Rough figures, taken from calculations and perturbed at random.

For reference, the approximate HSE06 + SOC conduction band offset E_c(Si0.0625Ge0.9375) − E_c(Si0.625Ge0.375) for the junction between SiGe (Ge fraction 0.375) and SiGe (Ge fraction 0.9375) grown on Ge(001) is about 0.33 eV.
The approximate HSE06 + SOC functional places the conduction band offset E_c(MgSe) − E_c(Hg0.5625Mg0.4375S0.625Se0.375) for the junction between Hg0.5625Mg0.4375S0.625Se0.375 and MgSe grown on InP(001) at 1.15 eV.
The conduction band offset E_c(Al0.75Ga0.25Sb) − E_c(InAs) that approximate HSE06 + SOC assigns to the junction between InAs and AlGaSb (Al fraction 0.75) grown on InAs(110) is 1.2 eV.
Method: approximate HSE06 + SOC; property: conduction band offset E_c(Al0.3125Ga0.6875P0.625Sb0.375) − E_c(Ge); structure: the junction between Ge and Al0.3125Ga0.6875P0.625Sb0.375 grown on Ge(110) (remark: this method failed a lab check: barrier for electrons); value: about 0.3 eV.
Applied to the junction between In0.125Al0.875As0.4375Sb0.5625 and AlAsSb (Sb fraction 0.5625) grown on InP(001), approximate HSE06 + SOC gives the conduction band offset E_c(AlAs0.4375Sb0.5625) − E_c(In0.125Al0.875As0.4375Sb0.5625) as 0.01 eV.
If you need the conduction band offset E_c(GaAs) − E_c(In0.1875Ga0.8125As0.5625P0.4375) for the junction between In0.1875Ga0.8125As0.5625P0.4375 and GaAs grown on GaAs(001), approximate HSE06 + SOC gives -0.21 eV.
Approximate HSE06 + SOC predicts the conduction band offset E_c(AlN) − E_c(In0.125Al0.5625Ga0.3125N) for the junction between In0.125Al0.5625Ga0.3125N and AlN grown on GaN(0001) to be about 1.13 eV.
